At the ML-r²SCAN level, Al₂Ga₅Zn (Pbam) shows a plasma frequency of 9.6 eV.